Machine-learning estimates, not calculations

formula, functional, work of separation [J/m²]
Pm-3n W(110) covered by I-4 Zr3Te(110), surrogate r2SCAN+rVV10, 5.05